tetragonal Sr2Ni4SnAs3 (P-4m2, No. 115) | ML-r²SCAN+rVV10 | absorption of a small sphere in water (700 to 1350 nm) 8.1 μm²/μm³
monoclinic SrBON(011) surface (P21/c, No. 14) | ML-r²SCAN | predicted gap at face 2.3 eV